crystal & space group & case & method & remark & result \\
\hline
intermetallic Ba$_4$Sr$_8$In$_3$Sn & P-6m2, #187 & - & ML-r2SCAN & - & stiffness coefficient c$_{44}$ 11.1 GPa \\
NaRb2AsCl6 & No. 164 & - & ML-r2SCAN & - & band gap E$_g$ neglecting spin-orbit coupling (r2SCAN) 3.36 eV \\
Ag2Mg2P2S11 & Pnma & - & ML-r2SCAN+rVV10 & - & m$_h$* (∥ c) 3.2 m₀ \\
scandium aluminum vanadium oxide Sc$_2$AlVO$_6$ & R3, #146 & - & ML-r2SCAN+U & - & highest zone-center longitudinal optical phonon frequency 730 1/cm \\
Ba6SeTi2O12Cl2 & P-3m1 & - & ML-r2SCAN & - & F$_{vib}$(298 K) 9 meV/atom \\
Y14Al3P21C2 & P-3 & - & ML-r2SCAN & - & R(550 nm) 38.5 % \\
beryllium actinium ruthenium oxide Be$_2$AcRuO$_6$ & Pc, #7 & - & ML-r2SCAN shifted to the HSE06 gap & - & energy at which direct absorption first reaches 10 per micrometre 2.69 eV \\
sodium lanthanum ruthenium hydride NaLaRuH$_6$ & F-43m, #216 & - & ML-HSE06+D3, of the electrons alone, at long wavelengths & - & refr. index 2.16 \\
Ir$_3$FeGa$_4$Sc$_5$Ca$_3$ & P2$_1$2$_1$2$_1$, #19 & - & ML-r2SCAN & - & longitudinal speed of sound 4.48 km s⁻¹ \\
intermetallic YSc$_5$Ga$_3$ & P6$_3$/mcm, #193 & - & ML-r2SCAN & - & lowest of the three principal unscreened plasma energies 1.89 eV \\
strontium titanium manganese carbide SrTi$_7$Mn$_{23}$C$_9$ & Pm-3m, #221 & - & ML-r2SCAN & - & R(450 nm) 49.2 % \\
C$_{11}$H$_{14}$ClSO & P-1, #2 & - & ML-r2SCAN+rVV10 shifted to the HSE06 gap & - & real part of the complex refractive index at 589 nm 1.84 \\
Pt$_3$NiCu$_3$Fe$_3$Mn$_3$Hf$_3$ & R-3m, #166 & - & ML-r2SCAN & - & electronic density of states at the Fermi level N(E$_F$) 0.566 per eV per atom \\
copper hafnium titanium oxide CuHfTiO$_5$ & P2$_1$2$_1$2$_1$, #19 & - & ML-r2SCAN and HSE06 & - & stiffness coefficient c$_{12}$ 124 GPa \\
PdCuSiS$_3$ & P2$_1$2$_1$2$_1$, #19 & - & ML-r2SCAN shifted to the HSE06 gap & - & optical birefringence (λ → ∞) 0.33 \\
Ag2HgSiSe3S & Cm & - & ML-r2SCAN+rVV10 shifted to the HSE06 gap & - & Δn(589 nm) 0.31 \\
intermetallic YAu$_5$In & I-4m2, #119 & - & ML-r2SCAN & - & reflectance at the dip 55.7 % \\
BaCu2 & P6/mmm & - & ML-r2SCAN & - & interband ε$_2$ at 0.75 eV 21.4 \\
Ca$_6$In$_5$Si$_5$Ni$_3$Ge$_3$ & C2/m, #12 & - & ML-r2SCAN & - & stiffness coefficient c$_{13}$ 36 GPa \\
hafnium molybdenum oxide HfMo$_2$O$_8$ & C2/c, #15 & 300 K & ML-r2SCAN & - & four-phonon percentage of the total scattering rate of heat-carrying phonons 12.4 \\
potassium beryllium arsenide K$_4$BeAs$_2$ & R-3m, #166 & - & ML-r2SCAN+SOC & - & spin splitting of the conduction band 0.0 meV \\
GaMn$_3$MgYS$_6$ & P2/c, #13 & 300 K & ML-r2SCAN+rVV10 & - & thermal-conductivity-weighted median phonon group velocity 2.39 km s⁻¹ \\
Co3CrO4 & Pm-3m & - & ML-r2SCAN+U & - & energy distance to the next-lowest conduction band with the same spin orientation 0.13 eV \\
lithium zinc antimonide Li$_2$ZnSb & F-43m, #216 & - & ML-r2SCAN & - & cohesive energy including spin-orbit coupling 2.23 eV per atom \\
RhKGeS$_4$ & P2$_1$, #4 & - & ML-r2SCAN & - & hydrostatic charge coefficient d$_h$ (absolute value) 2.92 pC/N \\
amorphous La$_{44}$C$_{35}$H$_{21}$ (density 1.965 g/cm³) & - & - & ML-r2SCAN+rVV10 & a learned potential made the glass; the potential biases the coordination & average CN 6.1 \\
intermetallic Sr$_2$PdFe$_4$In$_3$ & P-4m2, #115 & - & ML-r2SCAN & - & interband ε$_2$ at 0.75 eV 42.0 \\
K2Zr4PN & P1 & - & ML-r2SCAN & - & Poisson's ratio (μ) 0.273 \\
HfAl4W & F-43m & - & ML-r2SCAN & - & unscreened Drude ħω_p 3.30 eV \\
Mg7H10Pb2C7N2O10 & P21/m & - & ML-DD-r2SCANH with spin-orbit coupling & - & DD-r²SCANH E$_g$(min. direct) − E$_g$(fundamental) 0.046 eV \\
intermetallic Mn$_2$Ga$_2$Sn & C2/m, #12 & - & ML-r2SCAN & - & Poisson's ratio (μ) 0.274 \\
CuSn5 & I4/mcm & - & ML-r2SCAN & - & product of electrical resistivity ρ and carrier mean free path λ 11.2 ×10⁻¹⁶ Ω m² \\